Estimates, from a fitted model

For each compound: ML-estimated Debye characteristic temperature [kelvin]; ML-estimated formation enthalpy [eV/atom]; ML-estimated highest phonon frequency [cm⁻¹]; ML-estimated bulk modulus B [GPa]
Ag₅Pt₂ 250 -0.02 189 150
Er₀.₁₉Sc₀.₈₁ (Im-3m, #229) 280 -0.10 216 52
BaCo2Fe9 330 0.04 328 104
GeMn₂Ru₄Sb (Fm-3m, #225) 370 -0.25 290 205
YS₄Sn₆ 220 -0.73 267 47.4
GdDySi 260 -0.73 242 63
VCu 400 0.05 278 154
CaNi₂Sb₂ 250 -0.57 234 80